Approximate values: calculated results with some random noise added.

Question: For Zr on Al's site next to interstitial N in wurtzite AlN (P63mc), what is the binding energy (isolated defects minus complex) for neutral pair from neutral constituents in approximate HSE06? Answer: 3.83 eV.
The value we adopt for the approximate HSE06 binding energy (isolated defects minus complex) for neutral pair from neutral constituents of Ga on In's site next to interstitial O in bixbyite In2O3 (Ia-3) is 0.7 eV.
For the binding energy (isolated defects minus complex) for neutral pair from neutral constituents for the vacancy-Al pair (v_O–Al_Zn) in wurtzite zinc monoxide, the approximate HSE06 value is about -1.36 eV.
Entry for Y on Al's site next to Zn on Al's site in α-Al2O3 (R-3c): approximate HSE06 binding energy (isolated defects minus complex) for neutral pair from neutral constituents = 1.0 eV.
The binding energy (isolated defects minus complex) for neutral pair from neutral constituents that approximate HSE06 assigns to Fe on Ga's site next to Ge on Ga's site in β-Ga2O3 (C2/m) is about 1.28 eV.
